Rough figures, taken from calculations and perturbed at random

compound; system; functional; remark; result
baddeleyite-type HfO2; F_O-V_Hf pair; approximate HSE06; "the host may rearrange around F_O–v_Hf(0); the host may rearrange around F_O–v_Hf(-1)"; 0/-1 thermodynamic level below the CBM 4 eV
rutile SnO2; substitutional Ga on the Sn sublattice paired with a V_O vacancy; approximate HSE06; -; ε(+2/+1) measured down from the conduction band edge 2.57 eV